We used a machine-learned model to estimate what the named method would give for every value below; these are not calculations or measurements. Some random noise has been added.

Using ML-predicted r2SCAN, we find that the interfacial segregation energy (energy at the preferred interface site, taking the semiconductor interior as zero) for an extra Mo atom between lattice sites located at the Ge(001)/ScPt3 boundary (remark: an idealized interface) is -1.64 eV.
The ML-predicted HSE06 prediction for the full dissociation energy (cost of separating the cluster into a vacancy and individual dopants, all neutral) of a vacancy with one Bi and two Be on neighbouring lattice sites in germanium is 3.32 eV.
For SiGe (F-43m) with one Na atom in place of a host Ge atom sitting right next to one B atom in place of a host Ge atom, ML-predicted HSE06 gives the defect binding energy (pair and separate parts all uncharged, positive means bound) as 0.5 eV.
Here the relaxed separation work for B-type pentoxide-type Ta2O5(110) covered first with a sheet density of 9.5e14 Mn atoms per cm² and then with Ir(001) (remark: this method failed a lab check: a work of adhesion's change between two substrates) is given by ML-predicted r2SCAN+rVV10 as about 2.81 J/m².
Turning to SiGe, ordered as zinc blende (the real alloy is random) containing the Pt_Si substitutional defect and one Sc atom in place of a host Ge atom as nearest neighbours (remark: all defects neutral), the ML-predicted HSE06 binding energy amounts to about 1.7 eV.
Within ML-predicted HSE06, the pairing energy (isolated neutral defects minus neutral pair, positive if bound) for a defect pair in SiGe, ordered as zinc blende (the real alloy is random) with one In atom in place of a host Ge atom next to a single Mn atom replacing Si comes to 0.3 eV.
The ML-predicted HSE06 value of the pair binding energy (neutral charge states, negative if unbound) for substitutional Bi on the Si site as a nearest neighbour of a vacancy on the O sublattice in α-quartz SiO2 is about 4.6 eV.
According to ML-predicted HSE06, the neutral-pair binding energy for the first-neighbour pair formed by the Ca_Si substitutional defect and a single Au interstitial in Si equals 2.6 eV.
For the total association energy (energy released when the vacancy and all dopants come together, all species neutral) for a cluster of one B and one C substituted next to a vacancy in Si (Fd-3m), the ML-predicted HSE06 value is 1.17 eV.
The value we adopt for the ML-predicted HSE06 neutral-state binding energy of the P_O substitutional defect directly beside a single Sb atom replacing Zr in zircon, ZrSiO4 is 4.47 eV.
Entry for the NiGe/Si(111) interface with interstitial Co (remark: an idealized interface): ML-predicted r2SCAN minimum segregation energy (interface minus semiconductor interior, at the most favourable site) = -2.1 eV.
Note that the ML-predicted HSE06 incremental interstitial binding energy for a single Al interstitial trapped by a vacancy whose nearest neighbours include two C in germanium (remark: all defects neutral) is 6.5 eV.
With exchange and correlation described by ML-predicted r2SCAN, the relaxed separation work for Rh(111) on Ta-ended tungsten carbide-type TaN(0001) with 1.2e15 F atoms per square centimetre between them (remark: not checked against measurements) is about 0.2 J/m².
With exchange and correlation described by ML-predicted r2SCAN+rVV10, the impurity-modified work of separation for the interface between W(110) and ZrN(001) (rock salt structure) containing S at a coverage of 0.42 ML (remark: this method has passed no lab check, and failed one on pairs that react) is 1.4 J/m².
